Machine-learning estimates for possibly hypothetical materials (not first-principles results):

Task: estimate the ML-r2SCAN meta-GGA result for the Zr-Ti-Ni compound ZrTi5Ni6 [Cmmm, orthorhombic].
Answer: resistivity at 300 K 59 μΩ cm

Q: What does ML-r2SCAN meta-GGA give for Mg3Sc10P3S10 [Pm-3m]?
A: The formation energy is -1.93 eV/atom.

Q: What does ML-r2SCAN+rVV10 give for Ta31Ge46As15Sb8 glass (remark: a learned potential made the glass)?
A: The density is 9.12 g/cm³.

Q: What does ML-r2SCAN+rVV10 give for C14H26MgO6 [P-1]?
A: The electron effective mass is 6.5 m_e.

Q: What does ML-r2SCAN meta-GGA give for amorphous Al79Hf13Si8 oxide (remark: a learned potential made the glass)?
A: The static dielectric constant is 9.5.

Task: estimate the ML-r2SCAN+rVV10 result for K2SrPaTe4 [P2/m].
Answer: hole mass 9.2 m_e

Task: estimate the ML-r2SCAN meta-GGA result for ThRuC2 (thorium ruthenium carbide) [Amm2, orthorhombic].
Answer: bulk modulus 185 GPa

Task: estimate the ML-r2SCAN+rVV10 with HSE06 band edges result for an orthorhombic LaAsTe (001)/hexagonal SrCuAs (0001) junction, coincidence cell 2.
Answer: valence offset (film less substrate) -0.66 eV

Q: What does ML-r2SCAN meta-GGA give for the (100) facet of calcium gallate (CaGa2O4) [Ama2, orthorhombic]?
A: The ionization potential is 6.05 eV.

Task: estimate the ML-r2SCAN+rVV10 result for CsGaTe2 (cesium gallium telluride) [I4/mcm, tetragonal].
Answer: hole mass 0.85 m_e

Task: estimate the ML-r2SCAN+rVV10 result for the interface between TiN (001) and rock salt-type NbN (110) (remark: this method failed a lab check).
Answer: work of separation 2.51 J/m²

Q: What does ML-r2SCAN meta-GGA give for La4Zn22GaCo [P21/c]?
A: The shear modulus is 43.0 GPa.

Task: estimate the ML model of the study of a defect (r2SCAN, against HSE06's band edges, with one trapped carrier's self-interaction removed) result for Br on Ba's site in Ba2GaNbO6 [P63/mmc] (remark: further charges may be stable).
Answer: defect's formation energy in mid-gap, under the growth that favours it 3.43 eV

Q: What does ML-r2SCAN meta-GGA give for AlZnB4 (aluminum zinc boride) [Immm, orthorhombic]?
A: The predicted band gap is 0.00 eV.

Task: estimate the ML-r2SCAN+D3 result for Ge7Si10As35Te48 glass (remark: a learned potential made the glass).
Answer: formation energy 0.08 eV/atom

Q: What does ML-r2SCAN with HSE06's shift give for 82HfO2·7.1Ta2O5·8.7ZrO2·2.2La2O3 glass (remark: a learned potential made the glass; this method failed a lab check)?
A: The predicted Tauc gap is 5.09 eV.

Q: What does ML-DD-RSH-CAM give for a hydrogen interstitial (H_i) in silver ditungstate (Ag2W2O7) [P-1, triclinic] (remark: further charges may be stable)?
A: The transition level above valence band (+1/0) is 2.85 eV.

Task: estimate the ML-r2SCAN+rVV10 result for Ba2SbO2SBr [P21/m, monoclinic].
Answer: formation energy -2.30 eV/atom

Task: estimate the ML-r2SCAN+rVV10 result for rhombohedral RbLuS2 (0001)/cubic ZnS (111)A (remark: this method failed a lab check).
Answer: work of separation 0.22 J/m²

Task: estimate the ML-r2SCAN with HSE06's shift result for 56.8ZrO2·29.5TiO2·13.6La2O3 glass (remark: a learned potential made the glass; this method failed a lab check).
Answer: predicted Tauc gap 4.53 eV

Q: What does ML-DD-RSH-CAM with spin-orbit coupling give for ordered KMgZr0.5Ti0.5TaO6 [R-3m, rhombohedral]?
A: The predicted band gap is 5.94 eV.

Q: What does ML-r2SCAN with HSE06 band edges give for ScH2 on ZnO(10-10) (remark: this method failed a lab check)?
A: The electron barrier is -0.20 eV.

Q: What does ML-r2SCAN meta-GGA give for a neutral ruthenium monovacancy (V_Ru) in YRu2RhC (yttrium ruthenium rhodium carbide) [P4/mmm, tetragonal] (under ruthenium-rich conditions)?
A: The formation energy is 1.11 eV.

Task: estimate the ML-r2SCAN meta-GGA result for Ti4Ta2O13 (titanium tantalum oxide) [Ima2, orthorhombic].
Answer: static dielectric constant 81

Task: estimate the ML-r2SCAN+rVV10 result for Y10Ba2GeSe9S2 [Pmma, orthorhombic].
Answer: bulk modulus 73 GPa

Q: What does ML-r2SCAN+rVV10 with HSE06 band edges give for Fm-3m Ir(111) on Ama2 Sr2SnS4(100) (remark: this method failed a lab check)?
A: The electron barrier is 1.18 eV.

Task: estimate the ML-r2SCAN+rVV10 result for 2L-Nb3GeHf6 (remark: this method failed a lab check).
Answer: work of separation 0.400 J/m²

Task: estimate the ML-r2SCAN meta-GGA result for AgScS2 (silver scandium sulfide) [C2/m, monoclinic].
Answer: shear modulus 19.4 GPa

Q: What does ML-r2SCAN+rVV10 with HSE06 band edges give for a tetragonal CuGaSe2 (101)/rhombohedral RbPrSe2 (0001) junction (remark: 4f levels left out)?
A: The valence offset (film less substrate) is -1.25 eV.

Task: estimate the ML-r2SCAN+rVV10 result for C20H13IO2Se [P-1, triclinic].
Answer: electron effective mass 5.7 m_e

Q: What does ML-r2SCAN+rVV10 with HSE06 band edges give for substitutional indium on the tin site (In_Sn) in BeCdSn2P4 (beryllium cadmium tin phosphide) [I-4, tetragonal] (remark: further charges may be stable)?
A: The transition level above valence band (0/-1) is 0.02 eV.

Q: What does ML-r2SCAN+rVV10 with HSE06 band edges give for substitutional sulfur on the nitrogen site (S_N) in KCON5 [P21/c, monoclinic] (in the growth regime where the defect forms most readily) (remark: further charges may be stable)?
A: The formation energy with Fermi level in mid gap is 2.30 eV.